According to ML-HSE, Lu$_6$CoO$_{16}$S$_2$ (space group #5) has an electronic contribution to the dielectric constant of 3.37.

At the ML-r2SCAN and r2SCAN+rVV10 level, Al$_2$Ta$_3$Ba$_7$Cs$_9$O$_{22}$ (space group #115) shows an electronic contribution to the dielectric constant of 3.39.

According to ML-r2SCAN and r2SCAN+rVV10, La$_2$SrTe$_4$ (space group #74) has an electronic contribution to the dielectric constant of 6.88.

At the ML-r2SCAN+U and HSE06 level, KZnFeF6 (space group P-31c) shows an electronic contribution to the dielectric constant of 2.05.

At the ML-r²SCAN level, BeSiAsP (space group I212121) shows a clamped-ion permittivity ε$_∞$ computed with the r2SCAN functional of 9.2.

At the ML-r2SCAN and r2SCAN+rVV10 level, Sr$_6$TeSe$_3$S$_2$ (space group #12) shows an electronic contribution to the dielectric constant of 4.75.

According to ML-HSE06, on the structure from r2SCAN+U, Hg$_8$Co$_2$Ba$_8$IO$_{27}$ (space group #1) has an electronic contribution to the dielectric constant of 4.41.

At the ML-HSE level, Pr$_2$TeSe$_2$ (space group #122) shows an electronic contribution to the dielectric constant of 8.9.